Approximate values from a learned model for known or invented materials (not calculations).

* TcCsF8 (space group #129): ML-DFT-r2SCAN estimated energy band gap 1.2 eV